Estimated by a model fitted to DFT

At the ML-predicted r2SCAN+rVV10 level, Ga2AsP (100) (P-4m2) [zincblende (110)] covered by Sr2Ru3O10 (10-1) (C2/m) (remark: this method failed a lab check: work of separation) shows a work of separation per unit area of 2.2 J m⁻².
According to ML-predicted r2SCAN+rVV10, the Ti (0001)/α-cristobalite-structured SiO2 (001) interface (remark: this method failed a lab check: a work of adhesion's change between two substrates) has an interface separation energy of 3.4 J m⁻².
At the ML-predicted r2SCAN+rVV10 level, CaTe (100) (Fm-3m) covered by C (0001) (P63/mmc) (remark: this method failed a lab check: work of separation) shows a work of separation per unit area of 0.2 J m⁻².
According to ML-predicted r2SCAN+rVV10, Tc (10-10) (P63/mmc) covered by YGe (111) (Cmcm) has a work of separation per unit area of 3.2 J m⁻².
According to ML-predicted r2SCAN+rVV10, P-31c Ti3O(10-11) on Pnma NiSi(001) has a work of separation per unit area of 4.3 J m⁻².
At the ML-predicted r2SCAN+rVV10 level, Im-3m Nb(110) on P63mc Ru7B3(11-20) shows a work of separation per unit area of 5.9 J m⁻².
According to ML-predicted r2SCAN+rVV10, PbSe (110) (Fm-3m) covered by Ag (111) (Fm-3m) (remark: this method failed a lab check: work of separation) has a work of separation per unit area of 1 J m⁻².
At the ML-predicted r2SCAN+rVV10 level, Fm-3m Cu(111) on Pnma Ca3SiO(001) (remark: this method failed a lab check: work of separation) shows a work of separation per unit area of 1.4 J m⁻².
At the ML-predicted r2SCAN+rVV10 level, NbRh3 (111) (Pm-3m) covered by TiSi (001) (Pnma) shows a work of separation per unit area of 3.8 J m⁻².
According to ML-predicted r2SCAN+rVV10, I4/mmm MoSi2(110) on Fm-3m Al(111) has a work of separation per unit area of 2.5 J m⁻².
According to ML-predicted r2SCAN+rVV10, C2/m Hf2Te(100) on Immm RbO(011) (remark: this method failed a lab check: work of separation) has a work of separation per unit area of 0.3 J m⁻².
At the ML-predicted r2SCAN+rVV10 level, LiTl (110) (Pm-3m) covered by PdCoO2 (0001) (R-3m) shows a work of separation per unit area of 3.5 J m⁻².
At the ML-predicted r2SCAN+rVV10 level, RuSi (110) (P213) covered by KBr (110) (Fm-3m) shows a work of separation per unit area of 0.6 J m⁻².
At the ML-predicted r2SCAN+rVV10 level, P-62m Pd2Si(11-21) on Fm-3m Pt(100) shows a work of separation per unit area of 4 J m⁻².
According to ML-predicted r2SCAN+rVV10, Fm-3m Pt(111) on R3m Sb2TeSe2(0001) (remark: this method failed a lab check: work of separation) has a work of separation per unit area of 1.3 J m⁻².
At the ML-predicted r2SCAN+rVV10 level, Ti6Ge5 (010) (Ibam) covered by K (100) (Im-3m) shows a work of separation per unit area of 1 J m⁻².